Estimated by a model fitted to DFT

wurtzite AlN (space group P63mc), S on N's site next to interstitial Li by estimated HSE06 hybrid DFT => association energy (($\mathrm{S_{N}}$-$\mathrm{Li_{i}}$)$^{•}$ formed from $\mathrm{S_{N}}^{×}$ + $\mathrm{Li_{i}}^{•}$, energy released on pairing) 0.26 eV
monoclinic HfO$_2$, tantalum–niobium defect pair (TaHf–NbHf) by ML-HSE06 hybrid DFT => association energy (neutral defects, energy released on pairing) 0.37 eV